All results below come from a machine-learned surrogate that estimates what the named method would give; none is a calculation or measurement. Some random noise has been added.

With exchange and correlation described by surrogate DFT-r2SCAN, the film-substrate work of separation (including relaxation, with the impurity remaining on the surface where it is more stable) for the Sn(100)/ZrSiO<sub>4</sub>(100) boundary decorated with 3.8e14 atoms/cm² of sulfur (remark: not checked against measurements) is about 0.30 J m-2.
Modelling magnesium substituting for Si at the interface that Si(001) forms with Cu (fcc) (remark: an idealized interface) with surrogate DFT-r2SCAN, one finds that the dopant segregation energy (best interface site relative to the semiconductor interior, negative if the interface is preferred) is -2.2 eV.
We report the surrogate r2SCAN+rVV10 interfacial work of separation (both surfaces relaxed, impurity retained by the one that binds it more strongly) for RuAl(110) on CaF<sub>2</sub>(110) with 8.4e14 carbon atoms per square centimetre where the two meet (remark: this method failed a lab check: a work of adhesion's change between two substrates) as 0.68 J m-2.
We consider a hydrogen substitutional on silicon paired with the fluorine interstitial (H_Si–F_i) in zinc blende SiGe (F-43m, ordered alloy structure), for which the surrogate DFT-HSE06 binding energy (positive if they attract) (between neutral defects) is about 1.7 eV.
Result for a Cl–Ru defect pair (Cl_Ge–Ru_i) in diamond-cubic Ge, surrogate DFT-HSE06 level, binding energy E_b (> 0 is attractive) for neutral pair from neutral constituents: 1.97 eV.
Estimated segregation energy (dopant energy at the best interface site minus that inside the semiconductor) for the Ag_i defect at the interface that Si(001) forms with a-Sc<sub>0.9</sub>Hf<sub>0.1</sub>O<sub>1.55</sub> (remark: an idealized interface; a learned potential made the glass) (surrogate DFT-r2SCAN): -0.6 eV.
For a system consisting of Al-terminated Nb<sub>2</sub>AlC(0001) covered first with manganese at a coverage of 2/3 ML and then with Cu(111) (remark: this method has passed no lab check, and failed one on pairs that react), the surrogate r2SCAN+rVV10 relaxed work of separation (cost per unit area of detaching the film, with the impurity on the more favourable face) is about 3.7 J m-2.
Going by surrogate DFT-HSE06, the binding energy of the complex (neutral pair from neutral constituents, positive means attraction) for vanadium substituting for Al paired with Sb substituting for As in AlAs should be 0.61 eV.
Surrogate DFT-HSE06 puts the pairing energy (energy released on pairing) for neutral defects for interstitial Co next to interstitial F in rutile TiO2 (P42/mnm) at 3.7 eV.
Applied to rutile-structured TiO<sub>2</sub>(101) coated with Re(0001), with 3.0e14 atoms/cm² of chromium at the boundary (remark: this method failed a lab check: a work of adhesion's change between two substrates), surrogate r2SCAN+rVV10 gives the relaxed work of separation as about 1.9 J m-2.
Using surrogate DFT-HSE06, we find that the E<sub>b</sub> for neutral pair from neutral constituents (energy released on pairing) for Si on O's site next to interstitial Nb in ceria (CeO2) (Fm-3m) is about 1.0 eV.
If surrogate DFT-r2SCAN is used for tellurium on the Si sublattice at the interface that Si(001) forms with a-SiO<sub>2</sub> (remark: an idealized interface; a learned potential made the glass), the resulting bulk-to-interface transfer energy (dopant energy at the best interface site minus that in the semiconductor) is -0.8 eV.
The surrogate DFT-HSE06 prediction for the binding energy (positive if they attract) (between neutral defects) of a Zr_i-Co_Ge pair in rutile GeO2 (P42/mnm) is 4.3 eV.
We report the surrogate r2SCAN+rVV10 relaxed work of separation for the Au(001)/VB(111) interface with boron at 2/3 monolayer coverage (remark: this method has passed no lab check, and failed one on pairs that react) as 2.96 J m-2.
Result for interstitial cobalt at the Ti<sub>2</sub>Cu<sub>3</sub>/Si(110) interface (remark: an idealized interface), surrogate DFT-r2SCAN level, minimum segregation energy (interface minus semiconductor interior, at the most favourable site): -2.3 eV.
Next is the dopant-decorated vacancy S3SeV in Ge, where surrogate DFT-HSE06 puts the total complex binding energy (summed formation energies of the neutral constituents minus that of the neutral cluster) at about 8.65 eV.
The surrogate DFT-HSE06 binding energy of the complex (neutral defects, positive means attraction) for a defect pair of an interstitial C atom and an interstitial Cr atom (Cᵢ–Crᵢ) in 2H-WSe₂ is 0.6 eV.
Evaluating the interfacial work of separation for a layer of Rh(111) on a substrate of PtCoO<sub>2</sub>(11-20) with nitrogen impurities at 4.3e14 cm⁻² sandwiched between them (remark: this method has passed no lab check, and failed one on pairs that react) with surrogate r2SCAN+rVV10 gives 2.2 J m-2.
